Estimates from a network trained on simulations for real and hypothetical materials (not calculations)

With ML-r²SCAN, we obtain for KNO3 (P21/c) a mean κ_lat at 300 K with no phonon–isotope scattering (r2SCAN phonon BTE) of 0.77 W m-1 K-1.
Calculations on monoclinic BiLaO3 (C2/c, no. 15) (T = 300 K) with ML-r²SCAN yield a monoisotopic lattice thermal conductivity of 1.66 W m-1 K-1.
With ML-r²SCAN, we obtain for orthorhombic Mg6LuNaO8 (Immm, no. 71) a mean κ_lat at 300 K with no phonon–isotope scattering (r2SCAN phonon BTE) of 8.9 W m-1 K-1.
Calculations on monoclinic SnFe2Br8 (C2/m, no. 12) (T = 300 K) with ML-r2SCAN+U+rVV10 yield a monoisotopic lattice thermal conductivity of 0.51 W m-1 K-1.
Calculations on orthorhombic C2H3N5O2 (P212121, no. 19) (temperature: 300) with ML-r²SCAN yield a mean κ_lat at 300 K with no phonon–isotope scattering (r2SCAN phonon BTE) of 1.64 W m-1 K-1.
Calculations on triclinic TlCsSiSe3 (P-1, no. 2) with ML-r2SCAN+rVV10 yield a mean κ_lat at 300 K with no phonon–isotope scattering (r2SCAN phonon BTE) of 0.36 W m-1 K-1.
Calculations on orthorhombic WHf3N6 (Cmc21, no. 36) (T = 300 K) with ML-r²SCAN yield a monoisotopic lattice thermal conductivity of 6.3 W m-1 K-1.
With ML-r²SCAN, we obtain for RbLiRhF6 (R3c) (at 300 K) a monoisotopic lattice thermal conductivity of 1.05 W m-1 K-1.
With ML-r2SCAN+rVV10, we obtain for monoclinic PaBa2Rb3S6 (C2/m, no. 12) (T = 300 K) a monoisotopic lattice thermal conductivity of 1.94 W m-1 K-1.
With ML-r²SCAN, we obtain for monoclinic WCrO6 (P21/c, no. 14) (T = 300 K) a monoisotopic lattice thermal conductivity of 2.86 W m-1 K-1.
With ML-r²SCAN, we obtain for Mg2V4O9 (Cc) (at 300 K) a monoisotopic lattice thermal conductivity of 8.1 W m-1 K-1.
Calculations on orthorhombic CuYO3 (Pnma, no. 62) (T = 300 K) with ML-r²SCAN yield a monoisotopic lattice thermal conductivity of 9.7 W m-1 K-1.
Calculations on monoclinic Bi2SnZnCs4S2 (C2, no. 5) with ML-r²SCAN yield a mean κ_lat at 300 K with no phonon–isotope scattering (r2SCAN phonon BTE) of 0.41 W m-1 K-1.
With ML-r²SCAN, we obtain for monoclinic LiBW2O8 (P2/c, no. 13) (T = 300 K) a monoisotopic lattice thermal conductivity of 2.59 W m-1 K-1.
With ML-r²SCAN, we obtain for tetragonal UCuSr2O6 (I4/m, no. 87) (T = 300 K) a monoisotopic lattice thermal conductivity of 2.47 W m-1 K-1.
Calculations on Cd3Sn2TeSe6 (P3m1) (temperature: 300) with ML-r2SCAN+rVV10 yield a mean κ_lat at 300 K with no phonon–isotope scattering (r2SCAN phonon BTE) of 1.64 W m-1 K-1.
Calculations on monoclinic manganese gallium sulfide (C2/c, no. 15) with ML-r²SCAN yield a mean κ_lat at 300 K with no phonon–isotope scattering (r2SCAN phonon BTE) of 5.6 W m-1 K-1.
Calculations on cubic BiSbTe3 (P-43m, no. 215) (temperature: 300) with ML-r2SCAN+rVV10 yield a mean κ_lat at 300 K with no phonon–isotope scattering (r2SCAN phonon BTE) of 1.11 W m-1 K-1.
Calculations on tetragonal ZnY2BaO5 (I4/mcm, no. 140) (T = 300 K) with ML-r²SCAN yield a monoisotopic lattice thermal conductivity of 3.5 W m-1 K-1.
Calculations on trigonal Al2Tm2SrGe3N2O10 (P-3m1, no. 164) (T = 300 K) with ML-r²SCAN yield a monoisotopic lattice thermal conductivity of 4.5 W m-1 K-1.
Calculations on SrAgAsS3 (Pmn21) (temperature: 300) with ML-r2SCAN+rVV10 yield a mean κ_lat at 300 K with no phonon–isotope scattering (r2SCAN phonon BTE) of 0.57 W m-1 K-1.
With ML-r²SCAN, we obtain for orthorhombic YLaAsPO8 (Pna21, no. 33) (T = 300 K) a monoisotopic lattice thermal conductivity of 2.12 W m-1 K-1.
With ML-r²SCAN, we obtain for In4Ga2Ni4O13 (P-1) a mean κ_lat at 300 K with no phonon–isotope scattering (r2SCAN phonon BTE) of 10.5 W m-1 K-1.
Calculations on NaYSiO4 (I-4) (at 300 K) with ML-r²SCAN yield a monoisotopic lattice thermal conductivity of 3.4 W m-1 K-1.